Si0.11As0.4Te0.26Se0.23 glass was studied in ML-HSE06 (remark: a learned potential made the glass), where its estimated band gap (tail states excluded) equals 1.81 eV. Within ML-r2SCAN+D3, Ga0.31Bi0.09Si0.31Te0.29 glass (remark: a learned potential made the glass) is found to have an estimated band gap (tail states excluded) of 1.34 eV. Within ML-r2SCAN+D3, Ga0.19Ge0.11As0.06Se0.64 glass (remark: a learned potential made the glass) is found to have an estimated band gap (tail states excluded) of 1.69 eV. As0.29Sb0.16Se0.55 glass was studied in ML-r2SCAN+D3 (remark: a learned potential made the glass), where its estimated band gap (tail states excluded) equals 1.58 eV. Within ML-HSE06, amorphous Ge27Sb4Sc10Se44S15 (remark: a learned potential made the glass) is found to have an estimated band gap (tail states excluded) of 2.32 eV. La0.49Ga0.22Mg0.15Al0.14O1.425 glass was studied in ML-HSE06 (remark: a learned potential made the glass), where its estimated electronic band gap taking tail states into account equals 4.83 eV. Within ML-r²SCAN, amorphous Si62Al30Ti8 oxynitride with 12% N (remark: a learned potential made the glass) is found to have an estimated electronic band gap taking tail states into account of 2.53 eV. Within ML-HSE06, SiAlTiOxNy glass (Si:Al:Ti = 80:15:5, O:N = 60:40) (remark: a learned potential made the glass) is found to have an estimated electronic band gap taking tail states into account of 3.35 eV. Si0.86Sc0.07Y0.07O1.93 glass was studied in ML-r²SCAN (remark: a learned potential made the glass), where its estimated electronic band gap taking tail states into account equals 4.81 eV. Within ML-r²SCAN, La0.44Si0.35Ti0.12Al0.09O1.735 glass (remark: a learned potential made the glass) is found to have an estimated electronic band gap taking tail states into account of 3.74 eV. amorphous Sb93Sr7 oxide was studied in ML-r²SCAN (remark: a learned potential made the glass), where its estimated electronic band gap taking tail states into account equals 2.40 eV. Within ML-HSE06, amorphous As49Sc34Al17 oxide (remark: a learned potential made the glass) is found to have an estimated electronic band gap taking tail states into account of 4.92 eV. Within ML-HSE06, Ge0.11Te0.81S0.08 glass (remark: a learned potential made the glass) is found to have an estimated band gap (tail states excluded) of 1.27 eV. amorphous As43Ge4Se49S4 was studied in ML-r2SCAN+D3 (remark: a learned potential made the glass), where its estimated band gap (tail states excluded) equals 1.69 eV. Within ML-HSE06, Si0.43Ta0.34Ti0.23O2.17 glass (remark: a learned potential made the glass) is found to have an estimated electronic band gap taking tail states into account of 4.64 eV. amorphous Si67Al31Ta2 oxynitride with 9% N was studied in ML-HSE06 (remark: a learned potential made the glass), where its estimated electronic band gap taking tail states into account equals 5.01 eV. Al0.44Ta0.23Si0.22Ti0.11O1.895 glass was studied in ML-r²SCAN (remark: a learned potential made the glass), where its estimated electronic band gap taking tail states into account equals 3.30 eV. Within ML-r2SCAN+D3, amorphous Ga19Si5Se42Te34 (remark: a learned potential made the glass) is found to have an estimated band gap (tail states excluded) of 1.17 eV. Ge0.22Sb0.22Se0.56 glass was studied in ML-r2SCAN+D3 (remark: a learned potential made the glass), where its estimated band gap (tail states excluded) equals 1.48 eV. amorphous Al57Si43 oxynitride with 33% N was studied in ML-r²SCAN (remark: a learned potential made the glass), where its estimated electronic band gap taking tail states into account equals 3.41 eV. amorphous Si67Sc33 oxide was studied in ML-r²SCAN (remark: a learned potential made the glass), where its estimated electronic band gap taking tail states into account equals 4.32 eV. Within ML-r2SCAN+D3, Ga0.19As0.15S0.66 glass (remark: a learned potential made the glass) is found to have an estimated band gap (tail states excluded) of 1.82 eV. SiScOxNy glass (Si:Sc = 96:4, O:N = 88:12) was studied in ML-HSE06 (remark: a learned potential made the glass), where its estimated electronic band gap taking tail states into account equals 4.96 eV. Ge0.65Ti0.35O2 glass was studied in ML-HSE06 (remark: a learned potential made the glass), where its estimated electronic band gap taking tail states into account equals 4.55 eV.